Estimated by a model fitted to DFT

Compound & Functional & Remark & Work of separation per unit area [J/m2] \\
\hline
P63/mmc Hf(10-11) on P4/mmm NbIr(100) & ML-predicted r2SCAN+rVV10 & - & 5.8 \\
P63/mmc Mg(10-11) on I4/mmm Pt2Si(100) & ML-predicted r2SCAN+rVV10 & - & 2.83 \\
Nb3Au(110) [Pm-3n] grown on GeSe(001) [Pnma] & ML-predicted r2SCAN+rVV10 & this method failed a lab check: work of separation & 3.09 \\
IrSi(010) [Pnma] grown on Cs2ZrCl6(111) [Fm-3m] & ML-predicted r2SCAN+rVV10 & this method failed a lab check: work of separation & 0.37 \\
MgB4(100) [Pnma] grown on PbSe(111) [Fm-3m] & ML-predicted r2SCAN+rVV10 & - & 0.83 \\
Ag3Sn(021) [Pmmn] grown on Ti(10-10) [P6_3/mmc] & ML-predicted r2SCAN+rVV10 & - & 3.27 \\
SrPd2(111) [Fd-3m] grown on Cu(111) [Fm-3m] & ML-predicted r2SCAN+rVV10 & - & 2.16 \\
Mg(0001) [P6_3/mmc] grown on HfSiO4(101) [I4_1/amd] & ML-predicted r2SCAN+rVV10 & this method failed a lab check: work of separation & 1.33 \\